A fitted model's guesses for possibly hypothetical materials (not first-principles results)

When trigonal Sn2Hf6P9 (P-31m) is calculated with ML-r²SCAN, the calculated density is 7.41 g/cc.

We ran ML-r²SCAN on rhombohedral KY3Cr2O8(OH)6 (R-3m) and found that its energy separation between the two highest valence bands is 0.032 eV.

We ran ML-r²SCAN on SrPdAgGa2 (I-4m2) and found that its unscreened Drude plasma frequency ħω_p is 5.58 eV.

When orthorhombic Pr2Fe3Ge5 (Ibam) is calculated with ML-r²SCAN, the product of resistivity and electron mean free path along the most favourable axis is 35.9 ×10⁻¹⁶ Ω m².

We ran ML-r²SCAN on tetragonal Mn4PdPt2Hf (I-4m2) and found that its Js is 0.005 T.

We ran ML-r²SCAN on tetragonal Sr2Cu4O3Si (P-4m2) and found that its colour parameter L* is 68.1.

We ran ML-r2SCAN+U on the (01-12) surface of ZnCuO2 (R-3m) and found that its energy of occupied surface states above the valence band maximum is 0.181 eV.

We ran ML-r2SCAN, of the electrons alone, at long wavelengths on orthorhombic Rb2PdBi2 (Cmcm) and found that its refractive index (RI) is 3.22.

We ran ML-r2SCAN+U on rhombohedral Bi2GaAlO6 (R3) and found that its compressional wave velocity is 4.81 km s⁻¹.

We ran ML-HSE06, of the electrons alone, at long wavelengths on monoclinic ordered Hf0.25Ti0.75O2 (P2) and found that its refractive index (RI) is 2.33.

When LaMg2NiP (I4mm) is calculated with ML-r²SCAN, the colour parameter L* is 75.5.

When monoclinic Ca3CuGe3 (C2/m) is calculated with ML-r²SCAN, the ν is 0.202.